# A fitted model's guesses for materials that may not exist

ML-r²SCAN with spin–orbit coupling run on Cs3AuS2 in Cmc21 finished: spin-splitting strength α in the conduction band = 0.1146 eV Å
ML-r2SCAN meta-GGA run on orthorhombic Ba2AuCuIn4 in No. 38 finished: imaginary dielectric function ε_2 (interband only) at 1.25 eV = 21.9
ML-r2SCAN meta-GGA run on (3 1 -1) monoclinic ThPt2O6 surface in No. 15 finished: filled surface-state level above E_v = 0.288 eV
ML-r²SCAN+rVV10 run on hexagonal Mn2TeSe in No. 187, temp. 300 K finished: heat-capacity-weighted anharmonic linewidth (% of frequency) = 4.65